| Crystal | Functional | Remark | per-atom formation energy [eV/atom] |
|---|---|---|---|
| a-SiAlTiOxNy (Si:Al:Ti = 71:25:4, O:N = 61:39) | ML-DFT-r2SCAN | a learned potential made the glass | -2.16 |
| a-Si₀.₇₁Mg₀.₂₉O₁.₇₁ | ML-DFT-r2SCAN | a learned potential made the glass | -2.91 |
| amorphous Sb82Ta18 oxide | ML-DFT-r2SCAN | a learned potential made the glass | -1.94 |
| amorphous Si26.7Sr3.1Ta2.7Al1.7O65.8 | ML-DFT-r2SCAN | a learned potential made the glass | -2.97 |
| a-AlSiOxNy (Al:Si = 66:34, O:N = 86:14) | ML-DFT-r2SCAN | a learned potential made the glass | -2.74 |
| a-Si₀.₇₉Al₀.₁₁La₀.₁O₁.₈₉₅ | ML-DFT-r2SCAN | a learned potential made the glass | -3.02 |
| a-SiYOxNy (Si:Y = 73:27, O:N = 68:32) | ML-DFT-r2SCAN | a learned potential made the glass | -2.49 |
| a-Ga₆Ge₅Sb₆Te₈₃ | ML-r2SCAN+D3 | a learned potential made the glass | 0.03 |